IrCdTlH6 (P312, No. 149)
functional: ML-r2SCAN meta-GGA
hole mass: 0.66 m_e

GaP2O2N3 (Pbam)
functional: ML-r2SCAN meta-GGA
hole mass: 1.61 m_e

Li40InB7S32 (R3m, No. 160)
functional: ML-r2SCAN meta-GGA
hole mass: 4.0 m_e

Y2Mg2AlCoO8 (P2_1/c, No. 14)
functional: ML-r2SCAN meta-GGA
hole mass: 5.8 m_e

FrK4Cl5 (C2/m, No. 12)
functional: ML-r²SCAN+rVV10
hole mass: 4.3 m_e

TiMnRhSi (F-43m, No. 216)
functional: ML-r2SCAN meta-GGA
hole mass: 0.48 m_e

AcGeSbO6 (Cc, No. 9)
functional: ML-r²SCAN+U
hole mass: 4.6 m_e

H32C19S7Br6O10 (P2_1/c, No. 14)
functional: ML-r²SCAN+rVV10
hole mass: 9.7 m_e

Bi2MgSiO6 (P2_1/c, No. 14)
functional: ML-r²SCAN+U
hole mass: 1.48 m_e

KBiHgBr6 (P312, No. 149)
functional: ML-r²SCAN+rVV10
hole mass: 5.9 m_e

NiZn4O5 (I4/mmm)
functional: ML-r2SCAN meta-GGA
hole mass: 1.32 m_e

PbCuSi2O7 (Fmm2, No. 42)
functional: ML-r2SCAN meta-GGA
hole mass: 8.0 m_e